Surrogate-model predictions

compound	method	remark	work of separation [J/m²]
Td-WTe<sub>2</sub>(001) with a hexagonal WB<sub>2</sub>(0001) overlayer	estimated r2SCAN+rVV10	-	1.7
tetragonal NiF<sub>2</sub>(101) with a fcc Pd(111) overlayer	estimated r2SCAN+rVV10	this method failed a lab check: work of separation	0.91